Estimates for ideal, clean interfaces

{"formula": "I4/mcm Hf2Ge(112) on Fm-3m Ar(110)", "xc": "surrogate r2SCAN+rVV10", "remark": "this method failed a lab check: work of separation", "work of separation [J m⁻²]": 0.15}